Values estimated by a neural network for materials that may not exist (not first-principles results)

GaGeAsTe [R3m] (temperature: 300) was studied in ML-r²SCAN+rVV10, where its mean lattice thermal conductivity with one isotope of each element at 300 K by the Boltzmann equation in r2SCAN equals 17.9 W/(m K).

amorphous titanium oxynitride (TiO₁.₈₅₄N₀.₀₉₈) was studied in ML-HSE06 (remark: a learned potential made the glass), where its predicted gap with tail states equals 3.34 eV.